ML-r2SCAN gives AgYbSiO4 in Pnma a B_0 of 127 GPa.